Learned estimates of DFT results:

ML-hybrid DFT (HSE06) run on TcAlSi (space group No. 107) finished: predicted least direct gap with spin-orbit coupling = 1.7 eV
ML-DFT (r2SCAN) run on Na4Li2LaCe4S11 (space group No. 1) finished: predicted least direct gap with spin-orbit coupling = 0.3 eV
ML-hybrid DFT (HSE06) run on Li4PtPbI10 (space group I-42m) finished: predicted least direct gap with spin-orbit coupling = 1.6 eV
ML-hybrid DFT (HSE06) run on RbNaZnS2 (space group No. 4) finished: predicted least direct gap with spin-orbit coupling = 3.4 eV
ML-hybrid DFT (HSE06) run on Zn2(PO4)I (space group No. 14) finished: predicted least direct gap with spin-orbit coupling = 4.2 eV
ML-r2SCAN+rVV10 run on WO3(N2O4) (space group No. 2) finished: predicted least direct gap with spin-orbit coupling = 2.0 eV
ML-DFT (r2SCAN) run on Al14Se16(SSe2)(SSe4)4 (space group No. 5) finished: predicted least direct gap with spin-orbit coupling = 1.8 eV
ML-DFT (r2SCAN) run on Mg2InTaO6 (space group No. 146) finished: predicted least direct gap with spin-orbit coupling = 4.6 eV
ML-GW (G0W0@r2SCAN) run on K2BiPuS4 (space group No. 10) finished: predicted least direct gap with spin-orbit coupling = 1.6 eV
ML-r2SCAN+rVV10 run on Cs2AsTe3 (space group No. 14) finished: predicted least direct gap with spin-orbit coupling = 1.0 eV
ML-hybrid DFT (HSE06) run on Na3Mg2TaO6 (space group C2/m) finished: predicted least direct gap with spin-orbit coupling = 6.1 eV
ML-r2SCAN+rVV10 run on Ba2Cu2Te2O (space group No. 12) finished: predicted least direct gap with spin-orbit coupling = 1.2 eV
ML-r2SCAN+rVV10 run on Cs2Y2HfS6 (space group No. 12) finished: predicted least direct gap with spin-orbit coupling = 2.7 eV
ML-DFT (r2SCAN) run on KTl(SO4)2 (space group R-3) finished: predicted least direct gap with spin-orbit coupling = 3.1 eV
ML-hybrid DFT (HSE06) run on Zn6O4(BO3)(NO3) (space group No. 59) finished: predicted least direct gap with spin-orbit coupling = 3.6 eV
ML-r2SCAN+rVV10 run on Tl2HgCdCl6 (space group No. 88) finished: predicted least direct gap with spin-orbit coupling = 2.7 eV
ML-hybrid DFT (HSE06) run on Cd2PdSnO6 (space group No. 14) finished: predicted least direct gap with spin-orbit coupling = 2.4 eV
ML-hybrid DFT (HSE06) run on Y2TeSe2 (space group No. 71) finished: predicted least direct gap with spin-orbit coupling = 2.4 eV
ML-hybrid DFT (HSE06) run on TlP2 (space group No. 14) finished: predicted least direct gap with spin-orbit coupling = 0.9 eV
ML-hybrid DFT (HSE06) run on Ag4UO5 (space group I4/m) finished: predicted least direct gap with spin-orbit coupling = 2.2 eV
ML-GW (G0W0@r2SCAN) run on Sr2CaC6O6N6 (space group No. 148) finished: predicted least direct gap with spin-orbit coupling = 7.4 eV
ML-r2SCAN+rVV10 run on CsKThCl6 (space group No. 163) finished: predicted least direct gap with spin-orbit coupling = 5.4 eV
ML-hybrid DFT (HSE06) run on Si5Ag10Hg5Te12O8 (space group No. 2) finished: predicted least direct gap with spin-orbit coupling = 1.0 eV
ML-DFT (r2SCAN) run on Bi2SeO4 (space group Pnma) finished: predicted least direct gap with spin-orbit coupling = 2.4 eV
ML-hybrid DFT (HSE06) run on BiGaAl2Se6 (space group No. 15) finished: predicted least direct gap with spin-orbit coupling = 2.0 eV
ML-r2SCAN+rVV10 run on BaLu2Te4 (space group Cmcm) finished: predicted least direct gap with spin-orbit coupling = 0.8 eV
ML-DFT (r2SCAN) run on Rb2ReN3 (space group No. 63) finished: predicted least direct gap with spin-orbit coupling = 1.0 eV
ML-hybrid DFT (HSE06) run on CaSbS2Br (space group No. 11) finished: predicted least direct gap with spin-orbit coupling = 2.4 eV
ML-hybrid DFT (HSE06) run on Ba2Sn(OLi)8 (space group No. 14) finished: predicted least direct gap with spin-orbit coupling = 5.2 eV
ML-hybrid DFT (HSE06) run on TbCd9Hg3SbO16 (space group No. 129) (remark: 4f levels left out) finished: predicted least direct gap with spin-orbit coupling = 1.3 eV
ML-GW (G0W0@r2SCAN) run on barium manganese tetrafluoride (BaMnF4) (space group No. 140) finished: predicted least direct gap with spin-orbit coupling = 6.9 eV
ML-hybrid DFT (HSE06) run on PbSn3Se4 (space group No. 11) finished: predicted least direct gap with spin-orbit coupling = 1.0 eV